All results below come from a machine-learned surrogate that estimates what the named method would give; none is a calculation or measurement. Some random noise has been added.

If ML-estimated HSE06 is used for a complex of the Au_i defect and the S_Ge substitutional defect at nearest-neighbour separation in Ge (Fd-3m), the resulting pairing energy (isolated neutral defects minus neutral pair, positive if bound) is 1.7 eV.
For the first-neighbour pair formed by the Cr interstitial and one Li atom in place of a host Ge atom in SiGe, the ML-estimated HSE06 association energy (energy released on pairing, with all species neutral) is 2.0 eV.
The neutral-pair binding energy that ML-estimated HSE06 assigns to the 1NN complex of Se occupying one Ge site with Ca substituting for Si in SiGe (F-43m) is about 3.0 eV.
We consider silicon containing an interstitial Ru atom attached to a dopant-vacancy complex of composition Be4V, for which the ML-estimated HSE06 incremental binding energy (separate cluster and interstitial minus the combined complex, all neutral) is 2.7 eV.
As for Ge containing interstitial Al attached to a vacant site bordered by two As in substitutional positions (remark: all defects neutral), the interstitial trapping energy with ML-estimated HSE06 comes out at about 4.79 eV.
We report the ML-estimated HSE06 binding energy (separated minus paired, all defects neutral) for an interstitial vanadium atom with the Pd_Ge substitutional defect as its nearest neighbour in SiGe as 2.1 eV.
We consider a single F interstitial as a nearest neighbour of the Cr-on-Ge substitution in SiGe, for which the ML-estimated HSE06 complex binding energy (sum of the two neutral formation energies minus that of the neutral pair) is about 1.1 eV.
Going by ML-estimated HSE06, the defect binding energy (pair and separate parts all uncharged, positive means bound) for the Co_i defect with P on the Ge sublattice as its nearest neighbour in SiGe (F-43m) should be about 0.6 eV.
Density functional theory with ML-estimated HSE06 puts the trapping energy (energy released when the neutral cluster binds one more neutral interstitial) for the dopant-decorated vacancy CV in silicon after capturing one Cr atom in an interstitial position at 3.7 eV.
The interstitial trapping energy (energy before capture minus energy after, neutral charge states throughout) for a single N2V defect in Ge after capturing one Ta atom in an interstitial position, according to ML-estimated HSE06, is 5.11 eV.
The table lists the ML-estimated HSE06 binding energy for the Sn_Si substitutional defect immediately neighbouring the Ga-on-Si substitution in SiGe (remark: all defects neutral) as 0.4 eV.
